Surrogate-model predictions

| Formula | Symmetry | System | Method | Remark | Result |
|---|---|---|---|---|---|
| bixbyite In2O3 | Ia-3 | Li-on-In substitution directly beside a single Ca atom replacing In | estimated HSE06 | - | E_B (neutral) 1.32 eV |
| BN | F-43m | Mg on B's site next to Zr on B's site | ML-estimated HSE06 | shallow levels aren't counted | ε(-1/-2) referenced to the valence band edge 5.58 eV |
| 4H-SiC | - | complex of one In atom in place of a host C atom and P at a site normally held by Si at nearest-neighbour separation | ML-HSE06 | shallow levels aren't counted | ε(+2/+1) − E_V 0.42 eV |
| α-Al2O3 | - | Si at a site normally held by Al in the first coordination shell of the Cu interstitial | ML-HSE06 | - | neutral binding energy 3.42 eV |
| wurtzite GaN | - | first-neighbour pair formed by Y at a site normally held by Ga and a vacancy left by a missing Ga atom | surrogate HSE06 | shallow levels aren't counted | position of the 0/-1 level above the VBM 1.46 eV |
| germanium | - | nickel atom at an interstitial site beside a carbon atom occupying a germanium site | ML-predicted HSE06 | - | neutral-state association energy 0.21 eV |
| monoclinic HfO2 | - | 1NN complex of the Al_Hf substitutional defect with the O interstitial | ML-HSE06 | - | equilibrium binding energy at mid-gap 0.03 eV |
| β-Ga2O3 | - | Re on Ga's site next to a vacancy of Ga | ML-predicted HSE06 | - | pair binding energy at total charge +1 2.63 eV |
| C | - | Zn_i [0], diamond-cubic | ML-estimated HSE06 | - | rate-limiting migration barrier 2.31 eV |
| α-quartz SiO2 | - | single P atom replacing Si and Sc on the Si sublattice on neighbouring sites | estimated HSE06 | - | binding energy in the neutral charge state 6.52 eV |
| ZnTe | - | diffusing Bi interstitials carrying total charge +2, zinc-blende | surrogate HSE06 | - | migration enthalpy 1.23 eV |
| wurtzite BeO | P63mc | Ca in place of one Be atom next to S substituting for O | surrogate HSE06 | shallow levels aren't counted | ε(0/-2) referenced to the valence band edge 8.66 eV |
| ZB GaAs | - | complex of Ge in place of one Ga atom and In on the Ga site | ML-predicted HSE06 | - | complex binding energy, Ge_Ga(+1) + In_Ga(0) → Ge_Ga–In_Ga(+1) 0 eV |
| zircon, ZrSiO4 | - | Br interstitial in the -1 charge state | ML-estimated r2SCAN | - | rate-limiting migration barrier 0.15 eV |
| cubic BAs | F-43m | Mo on the B site beside an Ag atom occupying a B site | estimated HSE06 | - | complex binding energy, Ag_B(0) + Mo_B(+2) → Ag_B–Mo_B(+2) 0.84 eV |
| zinc-blende SiGe | - | F_i defect directly beside a single O interstitial, an ordered alloy | surrogate HSE06 | - | binding energy (positive if they attract) (Fermi level at the conduction band's bottom) 0.48 eV |
| anatase TiO2 | - | interstitial Be next to interstitial Ni | surrogate HSE06 | - | binding energy with the Fermi level at the conduction band's bottom 0.11 eV |
| monoclinic ZrO2 | - | F atom occupying an O site next to an extra, interstitial Mn atom | ML-predicted HSE06 | shallow levels aren't counted | energy of the +3/+2 transition below the conduction band bottom 2.72 eV |
| 2H-WS2 | P63/mmc | W vacancy next to a Mn interstitial | surrogate HSE06 | shallow levels aren't counted | (+1/0) level measured from the valence band maximum 0.22 eV |
| YOF | R-3m | migration of interstitial nitrogen, rhombohedral, charge -1 | ML-estimated r2SCAN | - | energy barrier for diffusion (excluding formation) 1.77 eV |
| β-Si3N4 | - | Cd substituting for Si and the Al_Si substitutional defect side by side | estimated HSE06 | shallow levels aren't counted | energy of the -2/-3 transition below the conduction band bottom 3.21 eV |
| hexagonal La2O3 | - | 1NN complex of substitutional S on the O site with the La vacancy | ML-HSE06 | - | pair binding energy (S_O(+2) + v_La(-1) → S_O–v_La(+1)) 4.57 eV |
| zinc-blende GaSb | F-43m | Mg_Ga-Li_i complex | estimated HSE06 | - | binding energy (positive if they attract) (Mg_Ga(-1) + Li_i(+1) → Mg_Ga–Li_i(0)) 0.31 eV |
| Hf0.5Zr0.5O2 in hafnia's polar orthorhombic form, with Hf and Zr in alternate (001) planes | - | Mn interstitial, q = +4 | ML-r2SCAN | - | migration energy 2.47 eV |
| tetragonal rutile SnO2 | - | Nb on the Sn sublattice in the first coordination shell of C on the O sublattice | ML-predicted HSE06 | - | binding energy when E_F lies at the conduction band's bottom 0.64 eV |
| diamond cubic Si | Fd-3m | Au occupying one Si site with Pd substituting for Si as its nearest neighbour | estimated HSE06 | - | pair binding energy at total charge -2 1.37 eV |
| bulk 2H-MoS2 | - | nearest-neighbor pair of Ti substituting for Mo and a B atom occupying a Mo site | surrogate HSE06 | - | stabilization energy of the pair in B_Mo(-1) + Ti_Mo(0) → B_Mo–Ti_Mo(-1) 0.56 eV |
| rutile GeO2 | - | nearest-neighbour configuration of Be occupying one Ge site and the N interstitial | ML-predicted HSE06 | - | energy released by the reaction Be_Ge(0) + N_i(+2) → Be_Ge–N_i(+2) 2.88 eV |
| fcc Pt | - | Re_Pt bound to a nearest-neighbour Pt vacancy | estimated r2SCAN | - | rate-limiting migration barrier 1.72 eV |
| Si2N2O | Cmc21 | Hf_Si-V_O complex | surrogate HSE06 | - | binding energy of the pair in charge state 0 0.79 eV |
| zinc-blende CdTe | - | nearest-neighbour configuration of one C atom in an interstitial position and a single Co interstitial | ML-HSE06 | shallow levels aren't counted | CBM-referenced depth of ε(+2/+1) 1.36 eV |
| tetragonal SrTiO3 | I4/mcm | C_i defect with the Sr vacancy as its nearest neighbour | ML-predicted HSE06 | shallow levels aren't counted | 0/-1 level, VBM-referenced 2.72 eV |